Learned estimates of DFT results for known or invented materials (not simulated directly)

crystal & space group & functional & E_ads(H) from HSE06 [eV] \\
\hline
Zn2SiSnAs2P2 (100) surface & #4 & an ML model of the study of adsorption in HSE06 (starting from r2SCAN's structures) & 0.01 \\